Estimated by a model fitted to DFT

Calculations on a complex of Cd substituting for Ge and Ti substituting for Ge in rutile GeO2 in P42/mnm with ML-predicted HSE06 yield a neutral binding energy of 0.27 eV.
With surrogate hybrid DFT (HSE06), we obtain for As on Si's site next to vanadium (V, which isn't a vacancy) on Si's site in diamond cubic Si in Fd-3m a binding energy Eb for EF at midgap (isolated defects minus complex) of 0.48 eV.
With ML-HSE06, we obtain for C substituting for O with the Ga-on-La substitution as its nearest neighbour in hexagonal La2O3 an equilibrium binding energy at the conduction band's bottom of 0.11 eV.
With ML-HSE06, we obtain for one Si atom in place of a host W atom and Si on the W sublattice on neighbouring sites in 2H-WS2 in P63/mmc a binding energy of the neutral pair of 0.21 eV.
With ML-predicted HSE06, we obtain for Zr on the Zn sublattice in the first coordination shell of a single P atom replacing O in InGaZnO4 in P2/m (an ordered alloy) a pair binding energy at total charge +1 of 0.88 eV.
With estimated HSE06, we obtain for Al on In's site next to interstitial N in bixbyite In2O3 a reaction energy gain for Al_In(0) + N_i(0) → Al_In–N_i(0) of 0.55 eV.
Calculations on W at a Zr site beside B at a Zr site in monoclinic ZrO2 with estimated HSE06 yield a stabilization energy of the pair in B_Zr(+1) + W_Zr(+2) → B_Zr–W_Zr(+3) of 0.31 eV.
Calculations on interstitial H next to interstitial Na in zinc-blende InP with estimated HSE06 yield a binding energy (positive if they attract) (H_i(+1) + Na_i(+1) → H_i–Na_i(+2)) of -0.22 eV.
Calculations on Mg at a site normally held by Si directly beside Ga occupying one Si site in β-Si3N4 with ML-predicted HSE06 yield a binding energy associated with Ga_Si(-1) + Mg_Si(0) → Ga_Si–Mg_Si(-1) of 0.39 eV.
Calculations on the Ca_Al-Ni_Al complex in wurtzite AlN in P63mc with surrogate HSE06 yield a pair binding energy for a Fermi level at mid-gap of -0.39 eV.
Calculations on the Y_Ga substitutional defect as a nearest neighbour of substitutional Fe on the Ga site in β-Ga2O3 in C2/m with ML-estimated HSE06 yield a binding energy associated with Fe_Ga(0) + Y_Ga(0) → Fe_Ga–Y_Ga(0) of 0.06 eV.
With ML-predicted HSE06, we obtain for the Mn_B-N_B pair in hexagonal BN a binding energy (positive if they attract) (between neutral defects) of 1.67 eV.